Surrogate-model predictions for possibly hypothetical materials (not first-principles results):

ML-DFT-r2SCAN gives LaCe2O3 in R-3c (remark: without LO-TO splitting) a highest optical phonon frequency at Γ of 419 cm⁻¹.